Machine-learning estimates for possibly hypothetical materials (not calculations).

crystal, theory, shortest distance across [Å]
orthorhombic CaCl2(010) with a cubic SrF2(111) overlayer, ML-r2SCAN+rVV10, 2.3
"tetragonal AgLaOS(001) with an orthorhombic SiS2(110) overlayer, coincidence cell 2", ML-r2SCAN+rVV10, 2.6
orthorhombic YAlO3(001) with a trigonal Nd2O2Se(0001) overlayer, ML-r2SCAN+rVV10, 2.0
rhombohedral NaTmS2(0001) with a tetragonal MoO2(001) overlayer, ML-r2SCAN+rVV10, 2.2